Estimates, from a fitted model

# ML-estimated coefficient of thermal conductivity [W/(m K)]; ML-estimated heat of formation [eV/atom]
CaTe0.97Mo0.03GeO5: 2.06, -2.08
CsTlSe: 0.463, -0.85
YTlSe2: 1.19, -1.53
GeSe5: 1.24, -0.14
Ba0.97Sr0.03O: 1.66, -2.86
Sr3S8As2: 1.27, -1.25
LiNi6Pt4: 67, -0.15
Ca2.87Fe0.13Al2Ge3O12H0.28: 4.22, -2.81
SnSiTe3 [P-3]: 1.16, -0.23
VHO2: 8.2, -2.04
MgK4Co2GeSe8: 0.94, -0.97
ZrS5 [Cmcm]: 4.95, -0.94
MgFe2Cl8: 1.71, -1.33
Ag2GeSe2Te: 0.282, -0.20
Na2CrSeO3: 1.81, -1.89
PrOSbSe2: 1.44, -1.73